Estimated by a model fitted to DFT

V(110) on C(0001) (graphite structure); ML-estimated r2SCAN+rVV10 (remark: this method failed its lab check); interfacial cleavage energy: 1.75 J m-2
cubic NbN(100)/CaSe(100) interface; ML-estimated r2SCAN+rVV10 (remark: this method failed a lab check: work of separation); work of separation (WoS): 0.68 J m-2
Hf(0001)/TiGe<sub>2</sub>(001) interface; ML-estimated r2SCAN+rVV10; work of separation (WoS): 3.75 J m-2
TaRu(101)/ZrAl<sub>3</sub>(101) interface; ML-estimated r2SCAN+rVV10; work of separation (WoS): 3.64 J m-2
TbVO<sub>4</sub>(100)/GaGeTe(0001) interface; ML-estimated r2SCAN+rVV10; work of separation (WoS): 0.28 J m-2
WC(10-11)/MgBr<sub>2</sub>(0001) interface; ML-estimated r2SCAN+rVV10 (remark: this method failed a lab check: work of separation); work of separation (WoS): 0.38 J m-2
BaTiF<sub>6</sub>(11-20)/SrN<sub>6</sub>(113) interface; ML-estimated r2SCAN+rVV10; work of separation (WoS): 0.54 J m-2
Ni<sub>3</sub>B(011)/rhombohedral GeTe(11-20) interface; ML-estimated r2SCAN+rVV10 (remark: this method failed a lab check: work of separation); work of separation (WoS): 2.75 J m-2
ErSb(100)/CuAl<sub>2</sub>(211) interface; ML-estimated r2SCAN+rVV10; work of separation (WoS): 1.43 J m-2
Pmmn Ag3Sn(001) on Fm-3m Rh(100); ML-estimated r2SCAN+rVV10; work of separation (WoS): 3.26 J m-2
InF<sub>3</sub>(01-12)/BaSiN<sub>2</sub>(010) interface; ML-estimated r2SCAN+rVV10; work of separation (WoS): 0.77 J m-2
TaN(10-10) [P-62m]/B<sub>6</sub>P(0001) interface; ML-estimated r2SCAN+rVV10 (remark: this method failed a lab check: work of separation); work of separation (WoS): 5.15 J m-2
I41/amd ScVO4(110) on P42/mnm MgSb2O6(001); ML-estimated r2SCAN+rVV10; work of separation (WoS): 1.17 J m-2
LaMg<sub>2</sub>(111)/KCl(100) interface; ML-estimated r2SCAN+rVV10 (remark: this method failed a lab check: work of separation); work of separation (WoS): 0.27 J m-2
Pt(100)/Co<sub>2</sub>MnAl(110) interface; ML-estimated r2SCAN+rVV10; work of separation (WoS): 5.06 J m-2
film of Ni(111) on TiO2-terminated SrTiO<sub>3</sub>(001); ML-estimated r2SCAN+rVV10 (remark: this method failed a lab check: a work of adhesion's change between two substrates); interfacial cleavage energy: 1.55 J m-2